Calculated results with some random noise added

approximate DFT (r2SCAN) gives H interstitial migration in bcc W (Im-3m) a three-dimensional migration energy of 0.04 eV.